Output of a DFT surrogate for possibly hypothetical materials (not calculations):

ML-r2SCAN gives the (101) surface plane of YFe₂Ge₂ [I4/mmm, no. 139] a workfunction of 3.39 eV.
ML-r2SCAN+rVV10 predicts that a neutral vacancy on the In sublattice (V(In)) in In₆HfF₁₂ [R-3, no. 148] (In-rich) has a formation energy E_f of 0.90 eV.
ML-HSE06+SOC gives the interface of AlGaSb (Al content 18.75%) with GaAsSb (Sb content 50%) (substrate: GaSb(001)) (remark: this method failed a lab check) a valence-band offset (first layer minus the second layer) of 0.01 eV.
ML-r2SCAN gives the (331) surface plane of ScAgRe₂ [Fm-3m, no. 225] a surface energy γ of 1.78 J m⁻².
ML-r2SCAN+rVV10 with HSE06 band edges gives a Cu(111)/LiYF₄(112) stack an n-type Schottky barrier height of 4.26 eV.
ML-r2SCAN+rVV10 gives the (112) surface plane of BaSb₂Zn₂ [I4/mmm, no. 139] a surface energy γ of 0.53 J m⁻².
ML-r2SCAN+U+rVV10 gives Cd2Br3Cl [C2/m] a conduction-band effective mass of 0.32 mₑ.
ML-r2SCAN+rVV10 predicts that I4₁/a CaWO₄(001) on F-43m BN(110) (remark: this method failed a lab check) has a work of separation W_sep of 0.88 J m⁻².
ML-r2SCAN+rVV10 with HSE06 band edges gives the P-6m2 MoP(10-11)/Ibam SiSe₂(100) interface, lattice match 2 (remark: this method failed a lab check) an n-type Schottky barrier height of 0.89 eV.
ML-r2SCAN gives V₇Sb [F4₁32, no. 210] an E_form of -0.11 eV atom⁻¹.
ML-r2SCAN+U predicts that HgTi(AsO₄)₂ [P2₁/m, no. 11] (remark: without LO-TO splitting) has a highest optical phonon frequency at Γ of 981 1/cm.
ML-r2SCAN predicts that the (102) surface plane of MnGa₂TeS₃ [Pccm, no. 49] has an ionization energy of 5.81 eV.
ML-HSE06+SOC predicts that AlP/In0.125Ga0.875As0.6875Sb0.3125 on In0.5Al0.5P(001) (remark: this method failed a lab check) has a conduction-band offset (second layer minus the first layer) of 0.28 eV.
ML-HSEsol gives Be₃MnS₄ [P3m1, no. 156] an estimated energy gap of 3.07 eV.
ML-HSE06+SOC predicts that the interface of InAlN (In content 6.25%) with Mg₀.₁₈₇₅Cd₀.₂₅Zn₀.₅₆₂₅O (substrate: ZnO(0001)) (remark: this method failed a lab check) has a valence-band offset (first layer minus the second layer) of -0.38 eV.
ML-r2SCAN+rVV10 predicts that Cs₂K₂MgIn₂As₄ [P-1, no. 2] (remark: without LO-TO splitting) has a highest optical phonon frequency at Γ of 274 1/cm.